Approximate values from a learned model

crystal  method  remark  work of separation [J/m²]
nickel monoaluminide (111) [Pm-3m]/LuMg(100) [Pm-3m] stack  ML-r2SCAN+rVV10  this method failed a lab check  3.67
YbHg(110) [Pm-3m]/potassium magnesium hydride (110) [Pm-3m] stack  ML-r2SCAN+rVV10  this method failed a lab check  1.14
F-43m ScPtSb(110) on Pbam Ca2SnO4(101)  ML-r2SCAN+rVV10  this method failed a lab check  1.40
P63/mmc BN(0001) on P63/mmc CaIn2P2(0001), fit 2  ML-r2SCAN+rVV10  this method failed a lab check  0.30